| crystal | symmetry | functional | result |
|---|---|---|---|
| RuPtCuSi (ruthenium platinum copper silicide) | F-43m | ML-r2SCAN meta-GGA | permittivity at 633 nm (ε1) 0.2 |
| Co3B2Rh5Se5 | Ibam | ML-HSE06 hybrid DFT | refractive index 4.12 |